# Learned estimates of DFT results for known or invented materials

RhZr2Si in Amm2, orthorhombic was studied in ML-r²SCAN, where its plasma energy equals 3.59 eV.
Within ML-r²SCAN, Y3Mg2Ti4Ni5Pd in P2 is found to have a plasma energy of 2.10 eV.
Ca4IrGe3 in Pmm2 was studied in ML-r²SCAN, where its plasma energy equals 2.83 eV.
Within ML-r²SCAN, La5Pt3 in P4mm, tetragonal is found to have a plasma energy of 2.73 eV.
Within ML-r²SCAN, Zn3Ag2Pt in Cmcm, orthorhombic is found to have a r2SCAN plasma frequency of 6.35 eV.
AuCu7Ac3Ca2 in P3, trigonal was studied in ML-r²SCAN, where its plasma energy equals 2.92 eV.
SrLaGa6Ag4 in Pm was studied in ML-r²SCAN, where its plasma energy equals 3.94 eV.
Al27Y5Sr10Si18 in Cmme, orthorhombic was studied in ML-r²SCAN, where its plasma energy equals 2.12 eV.
Y2RhPr in Amm2, orthorhombic was studied in ML-r²SCAN, where its plasma energy equals 2.52 eV.
Within ML-r²SCAN, Ce6Np3Ta3N13 in P-6m2 is found to have a plasma energy of 1.33 eV.
AlMg6Ca3Si6 in Imm2, orthorhombic was studied in ML-r²SCAN, where its plasma energy equals 2.73 eV.
VCr2Fe2AgGe in Cmmm was studied in ML-r²SCAN, where its plasma energy equals 2.71 eV.
YTa2Ni in P4mm was studied in ML-r²SCAN, where its plasma energy equals 4.17 eV.
Sc4CSe3 in Cmmm, orthorhombic was studied in ML-r²SCAN, where its plasma energy equals 2.99 eV.
Within ML-r²SCAN, InBi2Ca2 in Immm, orthorhombic is found to have a plasma energy of 4.21 eV.
CrInSe4 in C2/m, monoclinic was studied in ML-r2SCAN+rVV10, where its plasma energy equals 2.55 eV.